compound	space group	case	method	remark	result
amorphous Ge20Si15Te65	-	-	ML-r2SCAN+D3	a learned potential made the glass	energy of formation 0.05 eV/atom
ScSTe (110)	F-43m	-	ML-r2SCAN	-	surface energy 0.20 J/m^2
Lu4UTeO12	P321	-	ML-r2SCAN0	-	high-frequency dielectric constant 3.77
Nb2O5 on a Si substrate	-	-	ML-r2SCAN with hybrid band edges	a learned potential made the glass; this method failed a lab check	ΔE_c (insulator minus the semiconductor) 0.17 eV
cubic LiCl(100)/rhombohedral NaNO3(10-14) heterojunction	-	-	ML-r2SCAN+rVV10 with HSE06 band edges	-	valence band offset E_v(film) − E_v(substrate) 0.55 eV
fcc Cu(111) on trigonal Ge2Sb2Te5(0001)	-	-	ML-r2SCAN+rVV10	this method failed a lab check	work of separation 1.09 J/m^2
CsRbCu2Se2	P2_1/m	Zn-for-Cu substitution (Zn_Cu), defect formation energy minimized over growth conditions	ML-r2SCAN+rVV10 with HSE06 band edges	further charges may be stable	ΔH_f (E_F = E_VBM + E_g/2) 1.50 eV
film of Rh2Ge on AlAs(001)	-	-	ML-r2SCAN	-	energy per unit interface area 0.68 J/m^2
Pb18Ti5TeO36	Cm	at 300 K	ML-r2SCAN+rVV10	-	κ_lat without phonon-isotope scattering 1.10 W m⁻¹ K⁻¹
Tl3Co deposited on Al2O3	-	-	ML-r2SCAN	a learned potential made the glass	unrelaxed interfacial separation energy per unit area 0.31 J/m^2
amorphous Al0.64Lu0.18Y0.15La0.03OxNy (N/(N+O) = 0.53)	-	-	ML-r2SCAN+rVV10	a learned potential made the glass	mass density (ρ) 4.93 g cm⁻³
As4F4CuIN2S	P-1	-	ML-r2SCAN+rVV10	-	modulus of rigidity 8.1 GPa
Mo(110) on monoclinic tungsten trioxide-structured WO3(001)	-	-	ML-r2SCAN+rVV10 with HSE06 band edges	-	φ_Bn 0.07 eV
monoclinic Te2O5(001)/SiO2(110) [I-42d] heterojunction	-	-	ML-r2SCAN+rVV10 with HSE06 band edges	-	valence band offset E_v(film) − E_v(substrate) 1.25 eV
LiTaN2	Cm	-	ML-HSE06	-	high-frequency dielectric constant 7.66
LiTlThSe3	Cmcm	-	ML-r2SCAN+rVV10	-	CBM effective mass 1.07 m0
amorphous Si0.62Y0.38OxNy (N/(N+O) = 0.37)	-	-	an ML model of a learned potential	-	mass density (ρ) 3.79 g cm⁻³
amorphous As34Co37Te29	-	-	ML-r2SCAN	a learned potential made the glass	static dielectric constant ε_0 20.4
monolayer PtTe2 supported on RuAl(110)	-	-	ML-r2SCAN+rVV10	-	unrelaxed separation energy per unit area 1.86 J/m^2
amorphous Ge6S61Sb33	-	-	ML-r2SCAN+rVV10	a learned potential made the glass	mass density (ρ) 3.82 g cm⁻³
Rh(001) on CrB-structured TaB(101)	-	-	ML-r2SCAN+rVV10	this method failed a lab check	work of separation 5.26 J/m^2
TaTi3Se3N	I4/mmm	-	ML-r2SCAN	-	bulk modulus B_0 94 GPa
film of LaB6 on AlGaN2(000-1)	-	-	ML-r2SCAN	-	energy per unit interface area 1.65 J/m^2
La6Cu2Zn	Immm	-	ML-r2SCAN	-	formation energy -0.12 eV/atom